Machine-learning estimates, not calculations

orthorhombic Si2N2O, Ca occupying one Si site in the first coordination shell of Mn substituting for Si by surrogate HSE06 -> pair binding energy (Ca_Si(-2) + Mn_Si(-1) → Ca_Si–Mn_Si(-3)) -1.05 eV
wurtzite AlN, nearest-neighbour pair of Ta at a site normally held by Al and a vacancy on the N sublattice by estimated HSE06 (remark: shallow levels aren't counted) -> transition level for +1/0 relative to the VBM 3.7 eV
zinc-blende ZnS, Sb_Zn-N_i complex by surrogate HSE06 -> binding energy of the pair in charge state 0 0.98 eV
diamond cubic Si in Fd-3m, Bi_Si-Na_i complex by ML-predicted HSE06 (remark: shallow levels aren't counted) -> transition level above valence band (+1/0) 0.95 eV
wurtzite GaN, nearest-neighbor pair of a Sc_Ga substitution and Ag in place of one Ga atom by ML-estimated HSE06 -> binding energy (positive if they attract) (Fermi level at the valence band's top) 0.01 eV
bixbyite In2O3 in Ia-3, Be_In-Nb_In complex by ML-predicted HSE06 -> binding energy with the Fermi level at the host's own trapped hole's level -0.37 eV
ZrO2, O-site C with an adjacent O vacancy [0], tetragonal by estimated HSE06 -> long-range migration barrier 1.82 eV
SiC in F-43m, Re(C) diffusing via V(C) [-1], 3C by ML-predicted r2SCAN -> migration enthalpy 4.68 eV